Surrogate-model predictions

When Cd on Hf's site next to La on Hf's site in HfO2 (Pca21) is calculated with ML-DFT-HSE06, the E$_{bind}$ (neutral defects, > 0 is attractive) is 0.9 eV.

When a defect pair of a hydrogen interstitial and a gold atom occupying a carbon lattice site in 4H-silicon carbide is calculated with surrogate DFT-HSE06, the E$_{bind}$ (Au$_{\mathrm{C}}^{-}$ + H$_{\mathrm{i}}^{+}$ ⇌ (Au$_{\mathrm{C}}$–H$_{\mathrm{i}}$)$^{0}$, > 0 is attractive) is 1.98 eV.